Values estimated by a neural network for possibly hypothetical materials (not simulated directly):

HfNBr (hafnium nitride bromide) (space group No. 166) / ML-HSE06 / electronic permittivity 5.08
CuAlSSe4 (space group No. 82) / ML-r2SCAN / electronic permittivity 8.7
KMnF4·H2O (space group Pnma) / ML-r²SCAN+U and HSE06 / electronic permittivity 2.15
NaNbO3 (sodium niobium oxide) (space group No. 57) / ML-r2SCAN / electronic permittivity 4.73
Ba2AlRuO6 (space group Fm-3m) / ML-HSE06 / electronic permittivity 5.46
ZnInAlTe3Se (space group No. 148) / ML-r²SCAN and r²SCAN+rVV10 / electronic permittivity 7.38
Y6Al5Sb3O21 (space group No. 2) / ML-HSE06 / electronic permittivity 3.88
HfTiGe2O8 (space group I-4m2) / ML-HSE06 / electronic permittivity 4.35
Ag2HgSnSe3O (space group P1) / ML-r2SCAN / electronic permittivity by r2SCAN 8.8
ScTi3Al3N8 (space group No. 166) / ML-r2SCAN / electronic permittivity 10.3
Si3Sn3W4O24 (space group No. 164) / ML-HSE06 / electronic permittivity 3.11
CoSnNbO6 (space group No. 18) / ML-r²SCAN+U and HSE06 / electronic permittivity 5.38
Cs5S3 (space group No. 87) / ML-HSEsol / electronic permittivity 3.48
NaBiTeSe (space group R-3m) / ML-r²SCAN and r²SCAN+rVV10 / electronic permittivity 10.9
Ta3Cr3Ni2W2O20 (space group No. 65) / ML-r²SCAN+U and HSE06 / electronic permittivity 5.27
ordered BaTe0.5Se0.5 (space group No. 160) / ML-r²SCAN and r²SCAN+rVV10 / electronic permittivity 5.10